Surrogate-model predictions

ML-predicted r2SCAN+rVV10 run on tetragonal BaTiO₃(100) grown on rhombohedral Sr₂NI(112̄0) finished: ideal work of separation = 1.5 J/m²